# Surrogate-model predictions (not calculations)

## tetragonal MgF2(110)/cubic CsAu(110) heterojunction
ML-r²SCAN+rVV10 with HSE06 band edges results
valence band offset E_v(MgF2) − E_v(CsAu): -6.52 eV